Surrogate-model predictions

[estimated hybrid DFT (HSE06)] monoclinic ordered Hf0.5Zr0.5O2 (space group Pc), In–Al defect pair (In(Hf)–Al(Hf)), an ordered alloy (remark: shallow levels aren't counted): transition level below conduction band (0/-2) = 4.1 eV